the (103) LaPdZn<sub>2</sub> surface (P4/nmm) was studied in ML-r2SCAN+rVV10, where its work function equals 3.47 eV.
amorphous P18Si72Sb10 was studied in ML-r2SCAN with HSE06's shift (remark: a learned potential made the glass; this method failed a lab check), where its estimated Tauc gap equals 1.06 eV.
Within ML-r²SCAN, Ti<sub>17</sub>V<sub>5</sub>Ni<sub>12</sub>Rh<sub>12</sub> (Cmc2<sub>1</sub>) is found to have a resistivity at 300 K of 100 μΩ cm.
Within ML-r2SCAN+rVV10, C<sub>3</sub>H<sub>5</sub>ClN<sub>2</sub>O (Pnma) is found to have a formation energy of -0.37 eV/atom.
Migration of the Sr interstitial in SrHf<sub>3</sub>Al<sub>2</sub>O<sub>10</sub> (P-1) (ion charge: 2, path: the easiest) was studied in ML-HSE06 on a learned potential's paths, where its migration barrier equals 1.84 eV.
Within ML-HSE06, amorphous Sb77Al23 oxide (remark: a learned potential made the glass) is found to have an estimated gap with tail states of 3.61 eV.
hexagonal lead iodide (0001) [4H polytype]/monoclinic Ga<sub>4</sub>GeO<sub>8</sub> (001) was studied in ML-r2SCAN+rVV10 with HSE06 band edges, where its valence offset (film less substrate) equals 2.53 eV.
the (11-1) MnSeS surface (P2<sub>1</sub>/m) was studied in ML-r²SCAN, where its surface energy equals 0.23 J/m2.